Approximate values: calculated results with some random noise added.

The segregation energy from bulk Al<sub>0.5</sub>Ga<sub>0.5</sub>As obtained with approximate r2SCAN for the Be-on-Al or Be-on-Ga substitutional defect at the interface of Al<sub>0.5</sub>Ga<sub>0.5</sub>As on (001) GaAs (incorporated dose: 1.56x10^14 at/cm2) is about -0.2 eV.
For a (11-22) grain boundary in Ru with C in hole 2 and C in hole 3, the segregation energy per defect expected from approximate LDA (VASP, on a learned potential's structure) is -1.00 eV.
The entry for a complex of a W atom occupying a Hf lattice site and a Si atom occupying a Hf lattice site in baddeleyite-type HfO<sub>2</sub> records the approximate HSE06 association energy ((Si<sub>Hf</sub>–W<sub>Hf</sub>)<sup>••</sup> from Si<sub>Hf</sub><sup>×</sup> + W<sub>Hf</sub><sup>••</sup>, isolated defects minus complex) as 0.9 eV.
We report the approximate HSE06 partitioning energy (bulk Si minus bulk Si<sub>0.75</sub>Ge<sub>0.25</sub>) for Cl as an interstitial at the interface of Si on Si0.75Ge0.25(001) (1.66×10¹⁴ per cm²) (remark: the alloy is an ordered stand-in) as -0.2 eV.
Using approximate r2SCAN, we find that the segregation energy from bulk In<sub>0.5</sub>Ga<sub>0.5</sub>As for In<sub>0.5</sub>Al<sub>0.5</sub>As on (001) In<sub>0.5</sub>Ga<sub>0.5</sub>As with Bi substitution for As at the interface (incorporated dose: 0.72x10^14 at/cm2) is about 0.0 eV.
For As for Ge in the film (site 12, with 7 Ti as neighbours) at a contact of amorphous Ti0.50Ge0.50 on Ge, sample 2, the E<sub>seg</sub> relative to the bulk at the approximate HSE06 with spin–orbit coupling level of theory is -1.6 eV.
Based on approximate HSE06, the metastable trap depth E<sub>c</sub> − E<sub>t</sub> (+/0) for a titanium–oxygen divacancy in anatase (TiO<sub>2</sub>) (remark: the host may rearrange around v_O–v_Ti(+1); the host may rearrange around v_O–v_Ti(0)) is estimated at 2.0 eV.
Approximate r²SCAN+rVV10 with HSE06 band edges predicts the conduction band step from WO<sub>3</sub> to La<sub>2</sub>O<sub>3</sub> for the trigonal La<sub>2</sub>O<sub>3</sub> (01-11)/tetragonal WO<sub>3</sub> (001) heterojunction to be about 5.20 eV.
Note that the approximate r2SCAN vacancy formation energy (VFE) for vacancy-assisted diffusion of substitutional vanadium on Ir sites in fcc Ir is about 1.87 eV.
Checked the approximate r²SCAN+rVV10 with HSE06 band edges conduction band step from GaSe to PdS<sub>2</sub> for PdS2 on GaSe and got -0.8 eV.
The association energy (neutral pair from neutral constituents, isolated defects minus complex) that approximate HSE06 assigns to B on Ga's site next to Ge on Ga's site in wurtzite GaN (P63mc) is about 0.50 eV.
What does approximate r2SCAN give for the segregation energy per defect of the Mo Σ13(320) GB with interstitial S at site 3 and substitutional S at the small-volume site? -1.98 eV.
The approximate r²SCAN (Ansatz, on a learned potential's structure, coarse mesh) segregation energy per defect for the O-decorated (11-22) grain boundary of Ru (interstitial site no. 1) is about -0.48 eV.
